Estimated by a model fitted to DFT

wurtzite ZnO, Cd on the Zn site next to substitutional F on the O sublattice by ML-estimated HSE06 → binding energy (positive if they attract) (Fermi level at mid-gap) 0.14 eV